Rough figures, taken from calculations and perturbed at random

α-quartz GeO2 (P3121), Si on Ge's site next to Y on Ge's site
functional: approximate HSE06
remark: Si_Ge–Y_Ge can rearrange into a lower defect; the host may rearrange around Si_Ge–Y_Ge(+2); Y_Ge can rearrange into a lower defect; the host may rearrange around Y_Ge(+2); a lower state of Y_Ge(+2) may be missing
E_b (energy cost of separating the pair) for Fermi level at the host's own trapped hole's level: 0.26 eV

2H-WSe2 (P6_3/mmc), vacancy-nitrogen pair (V_{Se}–N_{Se})
functional: approximate HSE06
E_b (energy cost of separating the pair) for neutral defects: 0.8 eV

diamond (C), tin-oxygen pair (Sn_{C}–O_{C})
functional: approximate HSE06
E_b (energy cost of separating the pair) for O_{C}[−] + Sn_{C}[0] ⇌ (O_{C}-Sn_{C})[−]: 4.36 eV

β-Ga2O3, magnesium-indium pair (Mg_{Ga}–In_{Ga})
functional: approximate HSE06
E_b (energy cost of separating the pair) for In_{Ga}[0] + Mg_{Ga}[−] ⇌ (In_{Ga}-Mg_{Ga})[−]: 0.06 eV

monoclinic HfO2 (P2_1/c), lithium-vacancy pair (Li_{i}–V_{Hf})
functional: approximate HSE06
remark: the host may rearrange around v_Hf–Li_i(+1); the host may rearrange around v_Hf(0)
E_b (energy cost of separating the pair) for V_{Hf}[0] + Li_{i}[+] ⇌ (V_{Hf}-Li_{i})[+]: 2.09 eV

ordered Hf0.5Zr0.5O2 (Pc), nitrogen-fluorine pair (N_{O}–F_{O}), an ordered alloy
functional: approximate HSE06
E_b (energy cost of separating the pair) for F_{O}[+] + N_{O}[−] ⇌ (F_{O}-N_{O})[0]: 0.3 eV

zinc blende Si0.5Ge0.5 (F-43m), vacancy-phosphorus pair (V_{Si}–P_{Ge}), an ordered alloy
functional: approximate HSE06
E_b (energy cost of separating the pair) for P_{Ge}[+] + V_{Si}[3−] ⇌ (P_{Ge}-V_{Si})[2−]: 1.74 eV

β-Si3N4, vacancy-germanium pair (V_{N}–Ge_{Si})
functional: approximate HSE06
E_b (energy cost of separating the pair) for Ge_{Si}[2−] + V_{N}[−] ⇌ (Ge_{Si}-V_{N})[3−]: 1.35 eV

wurtzite AlN (P63mc), Ga on Al's site next to a vacancy of Al
functional: approximate HSE06
remark: Ga_Al–v_Al can rearrange into a lower defect; v_Al can rearrange into a lower defect
E_b (energy cost of separating the pair) for Ga_{Al}[0] + V_{Al}[3−] ⇌ (Ga_{Al}-V_{Al})[3−]: 0.11 eV

sphalerite ZnSe, nitrogen-lithium pair (N_{Se}–Li_{Zn})
functional: approximate HSE06
E_b (energy cost of separating the pair) for E_F at midgap: -0.44 eV

diamond cubic Si (Fd-3m), fluorine-vacancy pair (F_{i}–V_{Si})
functional: approximate HSE06
remark: the host may rearrange around v_Si(-2)
E_b (energy cost of separating the pair) for E_F at the CBM: 2.39 eV

zinc blende ZnS, vacancy-chlorine pair (V_{Zn}–Cl_{S})
functional: approximate HSE06
remark: the host may rearrange around Cl_S–v_Zn(+1)
E_b (energy cost of separating the pair) for Cl_{S}[+] + V_{Zn}[0] ⇌ (Cl_{S}-V_{Zn})[+]: 1.03 eV